These calculated values have been blurred a little, so none is exact

{"formula": "HfZrO4", "sg": "Pc", "case": "La at a site normally held by Hf and La occupying one Hf site on neighbouring sites, an ordered alloy", "xc": "approximate HSE06", "remark": "the host may rearrange around La_Hf–La_Hf(0); La_Hf–La_Hf(-2) can rearrange into a lower defect; La_Hf–La_Hf can rearrange into a lower defect", "ε(0/-2) above the valence band maximum [eV]": 0.77}
{"formula": "crystalline InGaZnO4, with Ga and Zn ordered in rows", "case": "O interstitial beside Sn substituting for In", "xc": "approximate HSE06", "remark": "Sn_In–O_i(-1) is lower with its parts further apart", "location of ε(+1/-1) above the valence band edge [eV]": 3.04}
{"formula": "α-Al2O3", "case": "substitutional nitrogen on the oxygen sublattice paired with nitrogen replacing an oxygen atom", "xc": "approximate HSE06", "transition level above valence band (+2/+1) [eV]": 2.41}
{"formula": "monoclinic HfO2", "sg": "P21/c", "case": "F substituting for O directly beside the N-on-O substitution", "xc": "approximate HSE06", "thermodynamic 0/-1 level above the valence band [eV]": 5.14}
{"formula": "wurtzite GaN", "sg": "P63mc", "case": "nearest-neighbor pair of an In_Ga substitution and Fe in place of one Ga atom", "xc": "approximate HSE06", "thermodynamic charge transition level (+1/0) from the valence band [eV]": -0.18}
{"formula": "monoclinic ZrO2", "case": "one F atom in an interstitial position paired with substitutional Nb on the Zr site at nearest-neighbour distance", "xc": "approximate HSE06", "remark": "Nb_Zr–F_i(+2) can rearrange into a lower defect; Nb_Zr–F_i(+2) is lower with its parts further apart; Nb_Zr–F_i can rearrange into a lower defect; the host may rearrange around Nb_Zr–F_i(+2)", "transition level above valence band (+2/+1) [eV]": 0.23}
{"formula": "4H-SiC", "case": "B on Si's site next to interstitial F", "xc": "approximate HSE06", "remark": "B_Si–F_i can rearrange into a lower defect", "(0/-2) level measured from the valence band maximum [eV]": 2.01}